Properties predicted by machine learning for possibly hypothetical materials

formula & symmetry & method & remark & result \\
\hline
LaGaO3/LaAlxY1−xO3 (x = 0.75) interface on BiInO3(001) & - & an ML model of a dielectric-dependent hybrid with spin–orbit coupling & this method failed a lab check & hole barrier from the first layer into the second 0.03 eV \\
AgSO3 & P21/c & ML-HSE & - & estimated band gap 4.83 eV \\
P-4m2 AlInP2(100) [zincblende (110)]/Pna2_1 MgSiN2(010) heterojunction & - & ML-r²SCAN+rVV10 with HSE06 band edges & - & valence offset (film less substrate) 1.68 eV \\
crystalline Ni3Nb on an amorphous HfO2 substrate & - & ML-r²SCAN & a learned potential made the glass & unrelaxed work of separation 2.90 J/m² \\